Calculated results with some random noise added

zincite (ZnO), F at a site normally held by O next to interstitial H by approximate HSE06 → charge-conserving binding energy for F_O(+1) + H_i(+1) + 2 e⁻ → F_O–H_i(0) -0.7 eV
ZrO2, H_i in the +1 charge state, monoclinic by approximate HSE06 → migration barrier (within the (1 0 0) plane) 0.34 eV
wurtzite GaN [P63mc], Si on the Ga sublattice and the N interstitial on neighbouring sites by approximate HSE06 → binding energy (positive if they attract) (Si_Ga(+1) + N_i(+1) → Si_Ga–N_i(+2)) 0.07 eV
La2O3 [P-3m1], N on interstitial sites carrying total charge +3, hexagonal by approximate r2SCAN → activation energy for migration (within the (0 0 1) plane) 0.7 eV